Machine-learning estimates for materials that may not exist (not calculations)

We ran ML-HSE06 on a learned potential's paths on Ag migration by the vacancy mechanism in La3AgSiSe7 (space group P63) (charge: 1, path: the easiest) and found that its diffusion energy barrier is 0.46 eV.
When Mn migration by the vacancy mechanism in CaMn3O6 (space group P21/c) (charge: 2, path: the easiest) is calculated with ML-HSE06 on a learned potential's paths, the diffusion energy barrier is 1.67 eV.
We ran ML-HSE06 on a learned potential's paths on La migration by the vacancy mechanism in La3TaB2O10 (space group C2221) (charge: 3, path: the easiest) and found that its diffusion energy barrier is 1.96 eV.
We ran ML-HSE06 on a learned potential's paths on interstitial Ca (Ca_i) diffusion in Ca3Sn2O7 (space group Cmcm, orthorhombic) (ion charge: 2, path: the easiest) and found that its diffusion energy barrier is 1.02 eV.
We ran ML-HSE06 on a learned potential's paths on Sr migration by the vacancy mechanism in Sr3GeO (space group Pnma) (charge: 2, path: the easiest) and found that its diffusion energy barrier is 0.50 eV.
We ran ML-r²SCAN on a learned potential's paths on interstitial Ca (Ca_i) diffusion in Ba3Ca4 (space group I4/mmm, tetragonal) (path: the easiest) and found that its diffusion energy barrier is 0.24 eV.
We ran ML-r²SCAN on a learned potential's paths on Ni migration by the interstitial mechanism in Ni3SnP2 (space group Cm) (path: the easiest) and found that its diffusion energy barrier is 0.75 eV.
We ran ML-r²SCAN on a learned potential's paths on Mg migration by the vacancy mechanism in MgSeO4 (space group P2/c) (charge: 2, path: the easiest) and found that its diffusion energy barrier is 1.56 eV.
When Ni diffusion via vacancies in NiCrO4 (space group P2/c, monoclinic) (ion charge: 2, path: the easiest) is calculated with ML-r²SCAN+U on a learned potential's paths, the diffusion energy barrier is 1.67 eV.
When Gd diffusion via vacancies in xenotime-type GdAsO4 (ion charge: 3, path: the easiest) is calculated with ML-r²SCAN on a learned potential's paths, the diffusion energy barrier is 2.50 eV.
When O diffusion via vacancies in HfW4O12 (space group P-1, triclinic) (ion charge: -2, path: the easiest) is calculated with ML-r²SCAN on a learned potential's paths, the diffusion energy barrier is 1.29 eV.
When interstitial Pu (Pu_i) diffusion in Na2PuSe3 (space group C2/m, monoclinic) (ion charge: 2, path: the easiest) is calculated with ML-HSE06 on a learned potential's paths, the diffusion energy barrier is 1.06 eV.
When interstitial Ba (Ba_i) diffusion in BaSi7P10 (space group P1, triclinic) (ion charge: 3, path: the easiest) is calculated with ML-HSE06 on a learned potential's paths, the diffusion energy barrier is 1.28 eV.
When Zr diffusion via vacancies in Zr3Ti9Zn6TeO33 (space group Pbcm, orthorhombic) (ion charge: 3, path: the easiest) is calculated with ML-HSE06 on a learned potential's paths, the diffusion energy barrier is 2.77 eV.
When In diffusion via vacancies in La11Rh4In9 (space group Cmmm, orthorhombic) (path: the easiest) is calculated with ML-r²SCAN+rVV10 on a learned potential's paths, the diffusion energy barrier is 1.05 eV.
We ran ML-HSE06 on a learned potential's paths on interstitial Al (Al_i) diffusion in AgHg2AlS4 (space group I-42m, tetragonal) (ion charge: 1, path: the easiest) and found that its diffusion energy barrier is 0.92 eV.
We ran ML-r²SCAN on a learned potential's paths on As migration by the vacancy mechanism in ZnHg2As2 (space group R-3c) (path: the easiest) and found that its diffusion energy barrier is 0.75 eV.
When O diffusion via vacancies in MgPdO2 (space group R-3m, rhombohedral) (path: the easiest) is calculated with ML-r²SCAN+U on a learned potential's paths, the diffusion energy barrier is 2.48 eV.
We ran ML-HSE06 on a learned potential's paths on interstitial Ca (Ca_i) diffusion in CaSb2F12 (space group P-1, triclinic) (ion charge: 2, path: the easiest) and found that its diffusion energy barrier is 1.48 eV.
When S migration by the vacancy mechanism in GaScS3 (space group R3c) (charge: -2, path: the easiest) is calculated with ML-r²SCAN on a learned potential's paths, the diffusion energy barrier is 1.01 eV.
We ran ML-r²SCAN+rVV10 on a learned potential's paths on interstitial Y (Y_i) diffusion in Y3GaSb4 (space group P-43m, cubic) (ion charge: 3, path: the easiest) and found that its diffusion energy barrier is 1.01 eV.
We ran ML-HSE06 on a learned potential's paths on O diffusion via vacancies in zinc-blende BeO (ion charge: -2, path: the easiest) and found that its diffusion energy barrier is 2.58 eV.
We ran ML-r²SCAN+rVV10 on a learned potential's paths on interstitial Na (Na_i) diffusion in KNaTe (space group P4/nmm, tetragonal) (ion charge: 1, path: the easiest) and found that its diffusion energy barrier is 0.33 eV.
When Br diffusion via vacancies in C8H4BrNO3 (space group Pna21, orthorhombic) (ion charge: -1, path: the easiest) is calculated with ML-HSE06 on a learned potential's paths, the diffusion energy barrier is 0.88 eV.